compound & space group & system & functional & remark & result \\
\hline
Ru(0001)–Y2O3(110) interface & - & - & ML-r²SCAN+rVV10 with HSE06 band edges & - & electron barrier 2.4 eV \\
MoS2F2 & R3c & - & ML-G0W0 with spin-orbit coupling & - & estimated band gap 3.5 eV \\
amorphous Si32Ga9Se59 & - & - & ML-r²SCAN+D3 & a learned potential made the glass & formation energy -0.4 eV/atom \\
amorphous Si0.68Al0.18Ti0.09Sc0.05O1.885 & - & - & ML-r2SCAN & a learned potential made the glass & formation energy -3.0 eV/atom \\
RaLu2Si4S12 & C2/m & - & ML-r²SCAN+rVV10 & - & shear modulus 18 GPa \\
BaTiO3/PbSnO3 on SrTiO3(001) & - & - & an ML model of a dielectric-dependent hybrid + SOC & this method failed a lab check & hole barrier from the first layer into the second -0.2 eV \\
La3Pd7Si4 & C2/m & - & ML-r2SCAN & - & plasma frequency 2.7 eV \\
RbHoCdTe3 & Cmcm & Cd_{Ho} center, at the allowed chemical potentials that minimize its formation energy & ML-r²SCAN+rVV10 with HSE06 band edges & further charges may be stable & formation energy with Fermi level in mid gap 0.2 eV \\
Li8Nb2O9 & P4/mmm & - & ML-r²SCAN and HSE06 & - & electronic permittivity 3.5 \\
Zr2(CN2)F6 & P4/mbm & - & ML-r2SCAN & without LO-TO splitting & highest zone-center phonon 2264 cm⁻¹ \\
TiCu2 & I4/mmm & - & ML-r2SCAN & - & estimated band gap 0.0 eV \\
amorphous Ba59Al41 oxide & - & - & ML-r²SCAN+rVV10 & a learned potential made the glass & Young's modulus 54 GPa \\